Values estimated by a neural network for known or invented materials:

Cs4Sb9As3O32 [No. 9] was studied in ML-DD-r2SCANH with spin-orbit coupling, where its estimated E_gap equals 4.5 eV.
K2ZnTiO4 [I-4] was studied in ML-DD-RSH-CAM with spin-orbit coupling, where its estimated E_gap equals 7.5 eV.
VO2Br [P21/m] was studied in ML-DD-r2SCANH with spin-orbit coupling, where its estimated E_gap equals 2.5 eV.
CaAg2SiSe4 [No. 119] was studied in ML-DFT-HSE06, where its estimated E_gap equals 1.0 eV.
Ca3MgSe4 [Cmmm] was studied in ML-DFT-HSE06, where its estimated E_gap equals 3.2 eV.
GaAgGeTe4 [No. 82] was studied in ML-DFT-HSE06, where its estimated E_gap equals 1.2 eV.
Within ML-DFT-HSE06, W2MoTe2Se4 [P3m1] is found to have an estimated E_gap of 0.8 eV.
Within ML-DFT-HSE06, SnHfO4 [No. 31] is found to have an estimated E_gap of 4.1 eV.
Within ML-DFT-HSE06, MgZn3GeB3P3O18 [P-6c2] is found to have an estimated E_gap of 5.8 eV.
Within ML-HSEsol, Al8Au4Pb4Te15Se [No. 1] is found to have an estimated E_gap of 1.6 eV.
U2Mn2Cu24Ag9Au3O26 [P-1] was studied in ML-DFT-HSE06, where its estimated E_gap equals 1.3 eV.
IrGeTe [No. 25] was studied in ML-DFT-HSE06, where its estimated E_gap equals 0.9 eV.
rubidium tantalate [No. 194] was studied in ML-DFT-HSE06, where its estimated E_gap equals 3.8 eV.
HgY2S4 [No. 36] was studied in ML-DFT-HSE06, where its estimated E_gap equals 2.3 eV.
Within ML-HSE06+D3, Cu6NaKS4 [No. 51] is found to have an estimated E_gap of 1.4 eV.
Ca4Rb2KCsAs4 [No. 74] was studied in ML-DFT-HSE06, where its estimated E_gap equals 2.0 eV.
K2Sn3P4O14 [No. 2] was studied in ML-DFT-HSE06, where its estimated E_gap equals 4.3 eV.
SnGaZnAs3 [No. 17] was studied in ML-DFT-HSE06, where its estimated E_gap equals 0.8 eV.
La4Ga6O15 [Cm] was studied in ML-DFT-HSE06, where its estimated E_gap equals 5.0 eV.
Sr2Mg2Be3SO4F12 [No. 115] was studied in ML-DFT-HSE06, where its estimated E_gap equals 8.6 eV.
CrNiMg14O16 [No. 123] was studied in ML-DFT-HSE06, where its estimated E_gap equals 1.7 eV.
Within ML-DFT-HSE06, Bi3Ga2Al2AcO12 [No. 2] is found to have an estimated E_gap of 4.0 eV.
Ca3Ga4Hg3Ge4S20 [Pbam] was studied in ML-DFT-HSE06, where its estimated E_gap equals 2.9 eV.
Rb3SeF8 [No. 121] was studied in ML-DFT-HSE06, where its estimated E_gap equals 1.8 eV.
Within ML-DFT-HSE06, EuCl2F [No. 15] is found to have an estimated E_gap of 1.9 eV.
Within ML-DFT-HSE06, Mg3MoSe2O15 [P21/m] is found to have an estimated E_gap of 4.7 eV.
vanadium dioxide chloride [No. 152] was studied in ML-DFT-HSE06, where its estimated E_gap equals 3.0 eV.
Cs3GeTe3 [C2/c] was studied in ML-DFT-HSE06, where its estimated E_gap equals 1.9 eV.
AlKRb2P2 [No. 72] was studied in ML-DFT-HSE06, where its estimated E_gap equals 1.9 eV.
Within ML-DFT-HSE06, C12H12LiN2O8 [No. 14] is found to have an estimated E_gap of 3.5 eV.
Ge5C2N4 [No. 185] was studied in ML-DFT-HSE06, where its estimated E_gap equals 3.2 eV.
Within ML-DFT-HSE06, Nb4SiTe8 [No. 216] is found to have an estimated E_gap of 0.0 eV.